MgZn$_{24}$Ag$_9$P$_2$Pt$_3$ (space group P1) was studied in ML-r2SCAN, where its elastic tensor component C$_{13}$ equals 73 GPa. Within ML-r2SCAN, CaY$_2$Hf$_6$Ge$_9$ (space group P$\bar{3}$m1) is found to have an elastic tensor component C$_{13}$ of 50 GPa. Within ML-r2SCAN, Ac$_2$ScInO$_6$ (space group P2$_1$/c) is found to have an elastic tensor component C$_{13}$ of 118 GPa. Within ML-r2SCAN+rVV10, NaCl$_2$ (space group I4$_1$/a) is found to have an elastic tensor component C$_{13}$ of 17 GPa. Sb8Se9 (space group R-3m) was studied in ML-r2SCAN+rVV10, where its elastic tensor component C$_{13}$ equals 22 GPa. Mg$_3$Pd$_3$Al (space group R$\bar{3}$m) was studied in ML-r2SCAN, where its elastic tensor component C$_{13}$ equals 62 GPa. C$_{12}$H$_{14}$Cl$_4$CuF$_2$N$_2$ (space group P2$_1$/c) was studied in ML-r2SCAN+rVV10, where its elastic tensor component C$_{13}$ equals 12 GPa. Mn$_7$Fe$_3$Co$_8$Sn$_7$ (space group Fmm2) was studied in ML-r2SCAN, where its elastic tensor component C$_{13}$ equals 81 GPa.